amorphous SiO2/HfO2 with an oxide layer of 75% Eu and 25% Li by ML-r2SCAN (remark: a learned potential made the glass; this method failed a lab check; the HfO2 is largely crystalline) -> threshold shift -0.580 V
(Mo,Zr)O_x-inserted amorphous SiO₂/HfO₂ (inserted cations: 75% Mo, 25% Zr) by ML-r2SCAN (remark: a learned potential made the glass; this method failed a lab check; the HfO2 is largely crystalline) -> threshold shift -0.212 V
amorphous SiO₂/HfO₂ stack with a layer of molybdenum oxide by ML-r2SCAN (remark: a learned potential made the glass; this method failed a lab check; the HfO2 is largely crystalline) -> threshold shift -0.245 V
(Lu,Tc)O_x-inserted amorphous SiO₂/HfO₂ (inserted cations: 75% Lu, 25% Tc) by ML-r2SCAN (remark: a learned potential made the glass; this method failed a lab check; the HfO2 is largely crystalline) -> threshold shift -0.218 V